These calculated values have been blurred a little, so none is exact.

Using approximate r2SCAN, we find that the segregation energy at the most favourable site for Se in Mo at 750 K is about -1.88 eV.
Note on S on N's site next to Si on B's site in BN (F-43m): ΔE relative to the closest pair (lowest found, q = +2, d = 2.99 Å) with approximate r2SCAN is about -1.5 eV.
Density functional theory with approximate r2SCAN puts the migration barrier for 3D diffusion for Ca migration by the interstitial mechanism in Al2O3 (R-3c, corundum, charge +2) at about 2.65 eV.
Based on approximate r2SCAN, the acceptor ionization energy (0/-) for an Al–vacancy defect pair (Al_Si–V_Si) in 4H-carborundum (P63mc) (remark: Al_Si–v_Si(0) can rearrange into a lower defect; Al_Si–v_Si(-1) can rearrange into a lower defect; Al_Si–v_Si can rearrange into a lower defect) is estimated at about 0.0 eV.
Our approximate r2SCAN estimate of the (+/0) thermodynamic transition level above the valence band edge for a F–vacancy defect pair (F_O–V_O) in monoclinic zirconium(IV) oxide (P21/c) is about 3.88 eV.
The approximate r2SCAN+rVV10 with HSE06 band edges number for the E_F − E_v at the interface of the Tl (0001)–single-layer Sb2Te3 interface (remark: this method failed a lab check: a barrier's change between two contacts, against spectra) is 1.34 eV.
